Estimates, from a fitted model

ML-estimated band gap [electron-volts]
CsCu$_{0.9}$Ni$_{0.1}$Cl$_{3}$ 2.0
Mg0.27Fe0.73CO3 3.5
Nd$_{4}$Mg$_{2}$Zn$_{3}$Ga$_{2}$S$_{14}$ 2.9
La$_{4}$Cd(BTe$_{5}$)$_{2}$ 1.1
Sm$_{1.8}$Nd$_{0.2}$MnNiO$_{6}$ 1.6
Ge0.41Sn0.59S [Fm-3m] 1.1
Hg3Bi2S2Br8 2.8
K2Te14Ga6Si3 1.5
Na2Ga2Sn4S9 2.0
NaYS$_{2}$O$_{6}$ 5.8
Al$_{0.6}$In$_{0.4}$Sb 1.3
Tb$_{3}$InSe$_{6}$ 1.6
LiGa$_{1.8}$As$_{0.2}$AgSe$_{4}$ 2.1
Cs$_{0.3}$K$_{0.7}$EuS$_{2}$ 1.9
Ba$_{3}$Nd$_{3}$CuClO$_{8}$ 2.3
CsLu$_{2}$Ag$_{3}$Se$_{5}$ 1.8